Machine-learning estimates, not calculations

When tetragonal copper dialuminide (101) on a chalcopyrite silver indium telluride (110) substrate is calculated with ML-estimated r²SCAN+rVV10 (remark: this method failed a lab check: work of separation), the work of separation is 1.02 J/m².